Crystal  Symmetry  Functional  Static dielectric constant ε_0
RbSrSmGe2Se2O4  P-1, no. 2  ML-r2SCAN and r2SCAN+rVV10  9.8
BiYO3  R3c, no. 161  ML-DFT-r2SCAN  23.2
Ca2Al2Sn2O9  Pbcn, no. 60  ML-DFT-r2SCAN  9.9
SrGe7N10  Pc, no. 7  ML-DFT-PBEsol  18.5
Cu3NbS2Se2  Cmm2, no. 35  ML-r2SCAN and r2SCAN+rVV10  6.9
C16H14MnN6Ga4  P-1, no. 2  ML-r2SCAN+rVV10 and HSE06  4.32
B4Cr2O9  P-3c1, no. 165  ML-r2SCAN+U and HSE06  8.0
DyBi2TiNbO9  P21, no. 4  ML-HSEsol  51.8